## FeCoAs2 (iron cobalt arsenide) (space group Pmn21, No. 31)
ML-r2SCAN, from the Fermi surface results
mean plasma frequency: 2.51 eV

## Mg9Nb7O24 (magnesium niobium oxide) (space group R3, No. 146)
ML-r2SCAN results
plasma frequency: 0.76 eV

## CoInGa4 (space group C2/c)
ML-r2SCAN results
plasma frequency: 3.97 eV

## Mg6InGa8 intermetallic (space group R-3, No. 148)
ML-r2SCAN results
plasma frequency: 5.82 eV

## La8Ni8Sb21Pb3 (space group P-4, No. 81)
ML-r2SCAN results
plasma frequency: 2.68 eV

## Pd12Au2In5 intermetallic (space group C2/m, No. 12)
ML-r2SCAN results
plasma frequency: 4.50 eV

## Mg3Ti4Al5Ga6Rh6 (space group P4/mmm, No. 123)
ML-r2SCAN results
plasma frequency: 2.41 eV

## CaPd12B4 (calcium palladium boride) (space group Im-3, No. 204)
ML-r2SCAN results
plasma frequency: 3.44 eV

## Tm2InSn18Sb10As5 (space group R3m)
ML-r2SCAN results
plasma frequency: 1.31 eV

## NbVZn4 intermetallic (space group F-43m, No. 216)
ML-r2SCAN results
plasma frequency: 2.47 eV

## MnCo2Ir (space group R-3m)
ML-r2SCAN results
plasma frequency: 4.29 eV

## Sc8Ru2Sn (space group Imm2)
ML-r2SCAN results
plasma frequency: 1.45 eV